Formula	Theory	Remark	n-type Schottky barrier [eV]
TiSi₂(001) [Fddd] on an Al₅C₃N(0001) substrate	ML-r2SCAN+rVV10 with HSE06 band edges	this method failed a lab check	0.58
Pm-3m TmIn3(111) on Pnma MoO3(100)	ML-r2SCAN+rVV10 with HSE06 band edges	this method failed a lab check; 4f levels left out	0.21
Au(111) on a LaGaO₃(100) substrate	ML-r2SCAN+rVV10 with HSE06 band edges	this method failed a lab check	2.43
P-3m1 Ta2C(0001) on P2/c YTaO4(010)	ML-r2SCAN+rVV10 with HSE06 band edges	this method failed a lab check	1.09
ErSb(100) on a cubic ZrO₂(111) substrate	ML-r2SCAN+rVV10 with HSE06 band edges	this method failed a lab check; 4f levels left out	0.78
Im-3m Ta(100) on Fm-3m LiI(110)	ML-r2SCAN+rVV10 with HSE06 band edges	this method failed a lab check	1.62
Nb₂AlC(0001) on a TeO₂(101) substrate	ML-r2SCAN+rVV10 with HSE06 band edges	this method failed a lab check	1.69
HfGe₂(010) on an ilmenite-type CaSnO₃(101̄4) substrate	ML-r2SCAN+rVV10 with HSE06 band edges	this method failed a lab check	0.53
MoP(101̄1) on a KZnF₃(100) substrate	ML-r2SCAN+rVV10 with HSE06 band edges	this method failed a lab check	2.53
monoclinic MoO₂(101̄) on a ScAl₃N₄(010) [wurtzite (11-20)] substrate	ML-r2SCAN+rVV10 with HSE06 band edges	this method failed a lab check	2.85
Cu(110) on a SrH₂(100) substrate	ML-r2SCAN+rVV10 with HSE06 band edges	this method failed a lab check	1.45
TaS₂(0001) on an In₄Se₃(010) substrate	ML-r2SCAN+rVV10 with HSE06 band edges	this method failed a lab check	0.63
Fm-3m Ag(100) on Immm RbO(011)	ML-r2SCAN+rVV10 with HSE06 band edges	this method failed a lab check	2.69
Ir₃Si(001) on a Bi₂O₃(010) substrate	ML-r2SCAN+rVV10 with HSE06 band edges	this method failed a lab check	1.29
Pt₃Te₄(0001) on a Bi₂Al₄O₉(001) substrate	ML-r2SCAN+rVV10 with HSE06 band edges	this method failed a lab check	2.40
HfSiS(001) on a Ca₄Sb₂O(001) substrate	ML-r2SCAN+rVV10 with HSE06 band edges	this method failed a lab check	1.43
NiSb(101̄0) on an In₄Sn₃O₁₂(001) substrate	ML-r2SCAN+rVV10 with HSE06 band edges	this method failed a lab check	-0.26
V₂AlC(0001) on a BaWO₄(001) substrate	ML-r2SCAN+rVV10 with HSE06 band edges	this method failed a lab check	1.24
Au(111) on a Cu₃TaSe₄(110) substrate	ML-r2SCAN+rVV10 with HSE06 band edges	this method failed a lab check	1.44
MgB₂(0001) on a Ba₂ZrO₄(001) substrate	ML-r2SCAN+rVV10 with HSE06 band edges	this method failed a lab check	2.05
I4/mcm CuAl2(101) on P63/mmc CaIn2P2(0001)	ML-r2SCAN+rVV10 with HSE06 band edges	this method failed a lab check	1.10
I4/mmm WSi2(101) on Cc Cu2SiSe3(010)	ML-r2SCAN+rVV10 with HSE06 band edges	this method failed a lab check	0.50
I4/mmm Pt2Si(112) on P-4m2 AlInP2(001) [zincblende (100)]	ML-r2SCAN+rVV10 with HSE06 band edges	this method failed a lab check	1.20
PdSi(111) on a RuS₂(100) substrate	ML-r2SCAN+rVV10 with HSE06 band edges	this method failed a lab check	0.21